# A fitted model's guesses (not simulated directly)

## ZrRh₃/AlP(001) Schottky contact
ML-r²SCAN with HSE06 band edges results
remark: this method failed a lab check
Schottky barrier height for electrons: 0.65 eV

## Hf₂Ga/AlGaN₂(0001) Schottky contact
ML-r²SCAN with HSE06 band edges results
remark: this method failed a lab check
Schottky barrier height for electrons: 0.72 eV

## ScNi₂/GaN(0001̄) Schottky contact
ML-r²SCAN with HSE06 band edges results
remark: this method failed a lab check
Schottky barrier height for electrons: 0.32 eV

## Y₅Si₃/SiGe(110) Schottky contact
ML-r²SCAN with HSE06 band edges results
remark: this method failed a lab check
Schottky barrier height for electrons: 0.54 eV

## RuGa/Cd₂SeTe(110) Schottky contact
ML-r²SCAN with HSE06 band edges results
remark: this method failed a lab check
Schottky barrier height for electrons: -0.06 eV

## YB₂/InGaP₂(001) Schottky contact
ML-r²SCAN with HSE06 band edges results
remark: this method failed a lab check
Schottky barrier height for electrons: 0.61 eV

## ZrPd₃/ZnS(110) Schottky contact
ML-r²SCAN with HSE06 band edges results
remark: this method failed a lab check
Schottky barrier height for electrons: 1.33 eV

## ScIr/ZnO(101̄0) Schottky contact
ML-r²SCAN with HSE06 band edges results
remark: this method failed a lab check
Schottky barrier height for electrons: -0.25 eV

## Er3Si5 on diamond(001)
ML-r²SCAN with HSE06 band edges results
remark: this method failed a lab check; 4f levels left out
Schottky barrier height for electrons: 4.38 eV

## NbNi₃/InP(100) Schottky contact
ML-r²SCAN with HSE06 band edges results
remark: this method failed a lab check
Schottky barrier height for electrons: 0.39 eV

## Au₃In/GaAs(110) Schottky contact
ML-r²SCAN with HSE06 band edges results
remark: this method failed a lab check
Schottky barrier height for electrons: 0.87 eV

## MnSi/AlN(0001̄) Schottky contact
ML-r²SCAN with HSE06 band edges results
remark: this method failed a lab check
Schottky barrier height for electrons: 2.28 eV